ML-r2SCAN+rVV10 gives amorphous Si₀.₈₄P₀.₁₁Al₀.₀₅O₂.₀₃ (remark: a learned potential made the glass) a formation energy E_f of -2.9 eV per atom. ML-r2SCAN meta-GGA predicts that Co₀.₆₄Si₀.₂₅Fe₀.₁₁ glass (remark: a learned potential made the glass) has a formation energy E_f of -0.1 eV per atom. ML-r2SCAN+U predicts that NdZr₄CoF₂₁ (Pnnm, no. 58) has an electron effective mass m* of 24 mₑ. ML-r2SCAN+rVV10 with HSE06 band edges gives tetragonal Ba₂PbO₄(001) contacted by hexagonal Pt₂B(0001) (remark: this method failed a lab check) an n-type SBH of 0.0 eV. ML-r2SCAN meta-GGA predicts that CsSbBrF₃ (P1̄, no. 2) has a mh* of 6 mₑ. ML-r2SCAN meta-GGA predicts that Ni₀.₆₈Co₀.₁₇P₀.₁₅ glass (remark: a learned potential made the glass) has a formation energy E_f of -0.1 eV per atom. ML-r2SCAN meta-GGA predicts that FeAsP (Pmn21) has an estimated band gap Eg of 0.6 eV. ML-r2SCAN+rVV10 gives the (100) LiBaSbS₃ surface (Pbam, no. 55) (from the bulk band edges) an ionisation energy of 5.4 eV. ML-HSE06 hybrid DFT gives TiHg₂Se₂S₂ (Cm, no. 8) an estimated band gap Eg of 1.3 eV. ML-r2SCAN meta-GGA gives a neutral vacancy on the Ba sublattice (V_Ba) in Ba₂AgBi (Fm3̄m, no. 225) (μ_Ba at the Ba-rich limit) a formation enthalpy of 2.1 eV. ML-r2SCAN with HSE06 band edges predicts that a CoGa₃/InAs(100) stack (remark: this method failed a lab check) has an n-type SBH of -0.4 eV. ML-r2SCAN+rVV10 gives CaTcO4I (C2/m) a mh* of 2.2 mₑ. ML-r2SCAN+U predicts that Rb₃ZnMg₂F₉ (P3̄m1, no. 164) has a mh* of 7 mₑ. ML-r2SCAN with hybrid band edges gives amorphous Be0.6Nb0.4O1.6 on monolayer MoS2 (remark: a learned potential made the glass; this method failed a lab check) a CBO (Be₀.₆Nb₀.₄O₁.₆ relative to MoS₂) of 1.3 eV. ML-r2SCAN+rVV10 gives amorphous Se₀.₅₇Ge₀.₁₇S₀.₁₅Ag₀.₁₁ (remark: a learned potential made the glass) a Young's modulus of elasticity of 20 GPa. ML-r2SCAN meta-GGA gives FrTlF₄ (P3₁, no. 144) a bulk elastic modulus of 40 GPa.